Fe1 Sc1 Se3 (P-6m2) by ML-r²SCAN+rVV10 => volume-normalized absorption cross section of a small nanosphere in water (400–700 nm) 14 μm²/μm³
Cu2GeSe3(010)/LaTaO4(001) junction by ML-r²SCAN+rVV10 with HSE06 band edges => conduction band offset (Cu2GeSe3 relative to LaTaO4) -1.2 eV